# Learned estimates of DFT results for possibly hypothetical materials

ML-HSE run on CaZrSn2O7 (C2) finished: estimated band gap = 4.63 eV
ML-HSE run on SrSnTeO6 (P312) finished: estimated band gap = 4.65 eV